{"formula": "bis(guanidinium) hexafluorosilicate (SiC₂N₆H₁₂F₆)", "sg": "C2/m, #12", "xc": "ML-r2SCAN+rVV10", "conduction-band effective mass [mₑ]": 0.89}
{"formula": "MoV₉O₁₅", "sg": "P1̄, #2", "xc": "ML-r2SCAN+rVV10", "shear modulus G [GPa]": 89}